{"formula": "YAP (YAlO3)", "case": "Zr_Y, in the growth that favours it most", "xc": "ML-r²SCAN with HSE06 band edges", "remark": "further charges may be stable", "defect formation energy at mid-gap [eV]": -0.18}
{"formula": "Cd4BeS5", "sg": "I-4m2, no. 119", "case": "v_Cd, in the growth that favours it most", "xc": "ML-r²SCAN with HSE06 band edges", "remark": "further charges may be stable", "defect formation energy at mid-gap [eV]": 1.78}
{"formula": "Cu2BeSnSe4", "sg": "I-4, no. 82", "case": "F_Se, in the growth that favours it most", "xc": "ML-r²SCAN with HSE06 band edges", "remark": "further charges may be stable", "defect formation energy at mid-gap [eV]": 2.07}
{"formula": "Rb2SiSb2", "sg": "Ibam, no. 72", "case": "H_i, in the growth that favours it most", "xc": "ML-r²SCAN+rVV10 with HSE06 band edges", "remark": "further charges may be stable", "defect formation energy at mid-gap [eV]": 1.36}
{"formula": "CdSc2S4", "sg": "Fd-3m", "case": "S vacancy, in the growth that favours it most", "xc": "ML-r²SCAN with HSE06 band edges", "remark": "further charges may be stable", "defect formation energy at mid-gap [eV]": 0.57}
{"formula": "Y4Si2O7S3", "sg": "I4_1/amd, no. 141", "case": "F_S, in the growth that favours it most", "xc": "ML-r²SCAN with HSE06 band edges", "remark": "further charges may be stable", "defect formation energy at mid-gap [eV]": -0.05}
{"formula": "ordered SiSe1.5S0.5", "sg": "I2_12_12_1, no. 24", "case": "I_S, in the growth that favours it most", "xc": "ML-r²SCAN+rVV10 with HSE06 band edges", "remark": "further charges may be stable", "defect formation energy at mid-gap [eV]": 1.84}
{"formula": "GaAl2P3", "sg": "Cc, no. 9", "case": "Co_Ga", "xc": "an ML model of the study of a defect (r²SCAN, against HSE06's band edges, with one trapped carrier's self-interaction removed)", "remark": "further charges may be stable", "defect formation energy at mid-gap under the most favorable growth conditions [eV]": 1.49}
{"formula": "Cu2CdSiTe4", "sg": "I-42m, no. 121", "case": "N_Te, in the growth that favours it most", "xc": "ML-r²SCAN+rVV10 with HSE06 band edges", "remark": "further charges may be stable", "defect formation energy at mid-gap [eV]": 3.25}
{"formula": "MgBe2S3", "sg": "Cc, no. 9", "case": "P_S", "xc": "an ML model of the study of a defect (r²SCAN, against HSE06's band edges, with one trapped carrier's self-interaction removed)", "remark": "further charges may be stable", "defect formation energy at mid-gap under the most favorable growth conditions [eV]": 1.15}
{"formula": "YOF", "sg": "P4/nmm, no. 129", "case": "Ca_O, in the growth that favours it most", "xc": "ML-r²SCAN with HSE06 band edges", "remark": "further charges may be stable", "defect formation energy at mid-gap [eV]": 1.85}
{"formula": "ZnBe3Se4", "sg": "Pmn2_1, no. 31", "case": "Li_Be", "xc": "an ML model of the study of a defect (r²SCAN+rVV10, against HSE06's band edges, with one trapped carrier's self-interaction removed)", "remark": "further charges may be stable", "defect formation energy at mid-gap under the most favorable growth conditions [eV]": -0.42}